Estimated by a model fitted to DFT

{"formula": "MoO2 (010) [P21/c] covered by TiSi2 (010) [Fddd]", "xc": "estimated r2SCAN+rVV10", "ideal work of separation [J/m^2]": 2.1}
{"formula": "P4/nmm CaHI(001) on Pnma Sb2S3(101)", "xc": "estimated r2SCAN+rVV10", "ideal work of separation [J/m^2]": 0.2}
{"formula": "Cmce P(010) on Fm-3m PbSe(100)", "xc": "estimated r2SCAN+rVV10", "ideal work of separation [J/m^2]": 0.4}
{"formula": "NbP (103) [I41md] covered by WSi2 (001) [I4/mmm]", "xc": "estimated r2SCAN+rVV10", "ideal work of separation [J/m^2]": 2.6}